Machine-learning estimates for real and hypothetical materials.

crystal, method, remark, E_form [eV atom⁻¹]
a-Ge31Si22Sb6Se41, ML-r2SCAN+rVV10, a learned potential made the glass, -0.10